cubic CdSe₂ (Pa3̄) | ML-r²SCAN+rVV10 | shear modulus: 21.8 GPa